ML-r²SCAN gives In$_{5}$Au$_{2}$Ba (C2/m) a plasma frequency of 4.6 eV.

ML-r²SCAN gives Ca4Fe4Co12B3C (P-6m2) a plasma frequency of 2.3 eV.

ML-r2SCAN+rVV10 predicts that CaPdBi2 (Cmcm) has a plasma frequency of 4.1 eV.

ML-r²SCAN predicts that Pd$_{2}$CaAs$_{2}$ (I4/mmm) has a plasma frequency of 4.9 eV.

ML-r²SCAN gives Al$_{4}$RhLi$_{3}$ (I4/mmm) a plasma frequency of 5.2 eV.

ML-r2SCAN+rVV10 predicts that Ru$_{6}$ScLa$_{12}$Cl$_{4}$ (C2/c) has a plasma frequency of 1.4 eV.

ML-r²SCAN predicts that Au$_{16}$Sn$_{4}$ScCa (P6/mmm) has a plasma frequency of 4.4 eV.

ML-r²SCAN predicts that SrAu2Zn5 (Immm) has a plasma frequency of 5.9 eV.

ML-r²SCAN predicts that Ga$_{8}$Pd$_{4}$Sr (I4/mmm) has a plasma frequency of 4.7 eV.

ML-r²SCAN gives Hf4Ni2SbAs (Pm) a plasma frequency of 2.9 eV.

ML-r²SCAN gives Sn$_{2}$RhLa$_{5}$ (Pbam) a plasma frequency of 1.8 eV.

ML-r²SCAN gives PdRh$_{4}$Fe$_{5}$ (R3m) a plasma frequency of 4.9 eV.